1. C10H16BrN2S4Bi in P-1, #2: ML-r2SCAN+rVV10 shifted to the HSE06 gap onset of direct absorption at 1 per μm 3.9 eV
2. NH4BPO4F in P2_13, #198: ML-r2SCAN shifted to the HSE06 gap onset of direct absorption at 1 per μm 8.7 eV
3. LaUO2Cl2 in P4mm, #99: ML-r2SCAN+U shifted to the HSE06 gap onset of direct absorption at 1 per μm 2.2 eV
4. LaScSe3 in Pmmn: ML-r2SCAN+rVV10 shifted to the HSE06 gap onset of direct absorption at 1 per μm 1.9 eV
5. MgScSbTe in R3m, #160: ML-r2SCAN+rVV10 shifted to the HSE06 gap onset of direct absorption at 1 per μm 1.8 eV
6. CoAl2SeS3 in Imm2, #44: ML-r2SCAN shifted to the HSE06 gap onset of direct absorption at 1 per μm 3.1 eV
7. Ag2LaGaS4 in Pmn21: ML-r2SCAN shifted to the HSE06 gap+SOC onset of direct absorption at 1 per μm 2.6 eV
8. Tl2PbPtO6 in R-3, #148: ML-r2SCAN shifted to the HSE06 gap onset of direct absorption at 1 per μm 1.4 eV
9. KCrMnCl6 in C2, #5: ML-r2SCAN+U+rVV10 shifted to the HSE06 gap onset of direct absorption at 1 per μm 3.1 eV
10. Rb4SrU3O12 in Im-3m, #229: ML-r2SCAN shifted to the HSE06 gap onset of direct absorption at 1 per μm 4.2 eV
11. Rb4InBr4Cl in I4/m: ML-r2SCAN+rVV10 shifted to the HSE06 gap onset of direct absorption at 1 per μm 3.9 eV
12. Bi2Cu2ZrO4S2 in I4/mmm, #139: ML-r2SCAN shifted to the HSE06 gap onset of direct absorption at 1 per μm 1.8 eV
13. C6H8CdBr2N2 in P2_1/m, #11: ML-r2SCAN+rVV10 shifted to the HSE06 gap onset of direct absorption at 1 per μm 4.7 eV
14. C2H2N8O3Pb in C2/c, #15: ML-r2SCAN+rVV10 shifted to the HSE06 gap onset of direct absorption at 1 per μm 4.4 eV
15. Rb2PtSe2S6 in P-3, #147: ML-r2SCAN+rVV10 shifted to the HSE06 gap onset of direct absorption at 1 per μm 2.3 eV
16. Na2LiGaCl6 in P21/c: ML-r2SCAN shifted to the HSE06 gap onset of direct absorption at 1 per μm 5.6 eV
17. C12H10GaIN4 in P-1, #2: ML-r2SCAN+rVV10 shifted to the HSE06 gap onset of direct absorption at 1 per μm 3.1 eV
18. Cs6Rb2CaHg3Se8 in P2_1/c, #14: ML-r2SCAN+rVV10 shifted to the HSE06 gap onset of direct absorption at 1 per μm 2.7 eV
19. Sr6As2PI3 in C2/m, #12: ML-r2SCAN shifted to the HSE06 gap+SOC onset of direct absorption at 1 per μm 2.2 eV
20. FrTl(BH4)2 in R-3m, #166: ML-r2SCAN shifted to the HSE06 gap+SOC onset of direct absorption at 1 per μm 5.3 eV
21. Rb2CaV2O7 in P-1, #2: ML-r2SCAN shifted to the HSE06 gap onset of direct absorption at 1 per μm 5.1 eV
22. LiNiSnO4 in Imma, #74: ML-r2SCAN+U shifted to the HSE06 gap onset of direct absorption at 1 per μm 2.5 eV
23. RbCaCeCl6 in P-31c, #163: ML-r2SCAN+U+rVV10 shifted to the HSE06 gap onset of direct absorption at 1 per μm 6.8 eV
24. Rb2NaVO4 in Cmc21: ML-r2SCAN shifted to the HSE06 gap onset of direct absorption at 1 per μm 5.7 eV